Estimated by a model fitted to DFT

Crystal	Symmetry	System	Functional	Remark	+2/0 level relative to the VBM [eV]
polar orthorhombic HfO2	Pca21	Na atom at an interstitial site next to an extra, interstitial Na atom	ML-predicted HSE06	shallow levels aren't counted	5.35